Surrogate-model predictions

compound	system	method	remark	transition level above valence band (+5/+3) [eV]
polar orthorhombic HfO2	Ta on Hf's site next to interstitial C	estimated HSE06	shallow levels aren't counted	2.9